# Neural-network predictions (not calculations)

According to ML-HSE06 hybrid DFT, Zn₉Cr₂Ga₃N₁₃ (space group P-1) has a calculated density of 5.84 g cm⁻³.
At the ML-HSE06 + SOC level, In₀.₆₈₇₅Al₀.₃₁₂₅As₀.₆₈₇₅Sb₀.₃₁₂₅/MgTe₀.₃₁₂₅Se₀.₆₈₇₅ (substrate: InAs(001)) shows an estimated bandgap of In₀.₆₈₇₅Al₀.₃₁₂₅As₀.₆₈₇₅Sb₀.₃₁₂₅ of 0.63 eV.
At the ML-r²SCAN shifted to the HSE06 gap level, KNaSeF₆ (space group P312) shows an ordinary refractive index at 589 nm of 1.56.
According to ML-r2SCAN meta-GGA, Sr₄Ag₃Zn (space group P422) has a C11 of 42 GPa.